Machine-learning estimates, not calculations

formula, space group, case, theory, remark, result
zinc-blende AlAs, F-43m, Na on Al's site next to Sb on Al's site, ML-predicted HSE06, shallow levels aren't counted, donor level (1+/0) above E_v 0.21 eV
cubic gallium arsenide, -, B on the Ga site complexed with Re on the Ga site, estimated HSE06, shallow levels aren't counted, donor level (1+/0) above E_v 0.65 eV
monoclinic hafnium oxide, -, Ca on the Hf site complexed with Ni in an interstitial position, surrogate HSE06, shallow levels aren't counted, donor level (1+/0) above E_v 1.7 eV
wurtzite gallium nitride, "P63mc, no. 186", Si on the N site complexed with Te on the N site, ML-estimated HSE06, shallow levels aren't counted, donor level (1+/0) above E_v 1.4 eV
α-quartz silica, "P3221, no. 154", B on the Si site complexed with Li on the Si site, ML-predicted HSE06, shallow levels aren't counted, triple acceptor level (2-/3-) above E_v 4.64 eV
alpha-alumina, -, Li on the Al site complexed with P on the Al site, surrogate HSE06, shallow levels aren't counted, double donor level (2+/1+) above E_v 0.59 eV
monoclinic gallium oxide, -, Ti on the Ga site complexed with a Ga self-interstitial, surrogate HSE06, shallow levels aren't counted, transition level (4+/3+) above E_v 2.2 eV
hexagonal lanthanum oxide, -, Sr on the La site complexed with Mn in an interstitial position, ML-estimated HSE06, shallow levels aren't counted, donor level (1+/0) above E_v 2.91 eV